Learned estimates of DFT results for known or invented materials.

compound	symmetry	functional	remark	highest-frequency Γ mode without LO–TO splitting [cm⁻¹]
Fe10SO7F22	P21	ML-r2SCAN+U	without LO-TO splitting	1076
SnKSbTe3	P21/m	ML-HSEsol	without LO-TO splitting	162
BScO3	Pm	ML-HSE	without LO-TO splitting	1351
RhAlBa2O5	Cmc21	ML-r²SCAN	without LO-TO splitting	766
MgNiP2O7	P21/c	ML-r2SCAN+U	without LO-TO splitting	1226
ZnSr2SiS5	P21	ML-B3LYP	without LO-TO splitting	574
LiC2Te2O6F6	P-1	ML-r2SCAN+rVV10	without LO-TO splitting	1276
Cs3Cd6As3Ru2O21	P21/m	ML-r2SCAN+U	without LO-TO splitting	884
Y2BaGeS6	P1	ML-r2SCANh	without LO-TO splitting	411
Hf(O2)(SO4)	Pnma	ML-r²SCAN	without LO-TO splitting	1337
SnTl2S3	Cmcm	ML-r2SCAN+rVV10	without LO-TO splitting	355
Nb3LaO6	P63/mcm	ML-HSE	without LO-TO splitting	709
KAu(SeO4)2	C2/m	ML-r²SCAN	without LO-TO splitting	978
HfGeS3	Pnma	ML-r2SCAN+rVV10	without LO-TO splitting	360
Ba3O4	P4/nmm	ML-PBE0	without LO-TO splitting	855
GeSe3	P21/m	ML-r2SCAN+rVV10	without LO-TO splitting	305
Mo6MgSrS8	F-43m	ML-r²SCAN	without LO-TO splitting	441
GaBH2O4	Pbcn	ML-r2SCANh	without LO-TO splitting	3408
Ti3La4O12	R-3	ML-r²SCAN	without LO-TO splitting	758
CrLiGe2O6 pyroxene	-	ML-r2SCAN+U	without LO-TO splitting	890
LuZn13	Fm-3c	ML-r²SCAN	without LO-TO splitting	256
C14H17ClN2	P-1	ML-r2SCAN+rVV10	without LO-TO splitting	3269
NaYCuSe2S	Cmcm	ML-r²SCAN	without LO-TO splitting	296
SmB2C2	P4/mbm	ML-r²SCAN	without LO-TO splitting	1333
Tl2SeCl6	Fm-3m	ML-HSEsol	without LO-TO splitting	304
Pd2Lu2O7	C2/m	ML-r²SCAN	without LO-TO splitting	723
Bi2Sr3Te2S4	R-3m	ML-r2SCAN+rVV10	without LO-TO splitting	264
DyCu3Fe4O12	Im-3	ML-r2SCAN+U	without LO-TO splitting	619
ZrY7N24	R3m	ML-r2SCAN+rVV10	without LO-TO splitting	2054
Cu5Co5Sm2	P6/mmm	ML-r²SCAN	without LO-TO splitting	302
ZrAl2O5	Cmcm	ML-r²SCAN	without LO-TO splitting	859
Sr2Mg2ScInRu2O12	Pc	ML-r²SCAN	without LO-TO splitting	756